formula  symmetry  functional  result
YMnPd  Imma  ML-DFT (r2SCAN)  incompressibility 93 GPa
Cu$_{2}$GeTe$_{2}$Se  Cmc2$_{1}$  ML-GW (G0W0@HSE06)  estimated energy band gap 0.47 eV